Task: estimate the ML model of a dielectric-dependent hybrid+SOC result for KTa0.25Nb0.75O3/SrZr0.75Hf0.25O3 on GdScO3(001) (remark: this method failed a lab check).
Answer: conduction band offset Ec(SrZr0.75Hf0.25O3) − Ec(KTa0.25Nb0.75O3) 2.56 eV

Task: estimate the ML-r2SCAN with HSE06 band edges result for Cu_i in orthorhombic calcium sulfate [Cmcm] (in the growth that favours it most) (remark: further charges may be stable).
Answer: formation energy ΔEf with the Fermi level at the center of the bandgap 2.91 eV

Q: What does ML-r2SCAN meta-GGA give for the Cu(Sn) alloy at 450 K?
A: The Gibbs energy of GB segregation is -0.63 eV.

Task: estimate the ML-r2SCAN+rVV10 result for tetragonal NaIn3Ga8I12 [I4/mmm].
Answer: predicted bandgap energy 1.00 eV